Within ML-r2SCAN+rVV10, ordered Ba0.25Sr0.75FeP [Cm, #8] is found to have a maximum plasma energy ħω_p of 1.45 eV.
Within ML-r2SCAN, Ba3SnMg8 [R3m, #160] is found to have a lightness (L*) of 82.9.
Within ML-r2SCAN+U and HSE06, BaZnSi2O6 [C2/c, #15] is found to have a highest infrared-active longitudinal optical mode frequency of 1133 1/cm.
Cs3CrH6 [Fm-3m, #225] was studied in ML-HSE06, where its R (below E_g) equals 0.072.
KHgPO4 [Cmcm, #63] was studied in ML-r2SCAN, where its universal anisotropy index A^U equals 1.83.
CaAgSi4 [Cmcm, #63] was studied in ML-r2SCAN, where its optical dielectric constant (real part, 633 nm) equals -0.1.
Within ML-r2SCAN+rVV10, SrPd5(0001) with a magnesium hydride (110) overlayer is found to have a closest atomic contact across the interface of 1.71 Å.
ScTa2VO8 [P2_1, #4] was studied in ML-r2SCAN+U, where its predicted change in band gap per unit volumetric strain equals 2.02 eV.